Within ML-r2SCAN, MnRh3In2 [P6/mmm] is found to have an unscreened Drude plasma frequency ħω_p of 4.65 eV.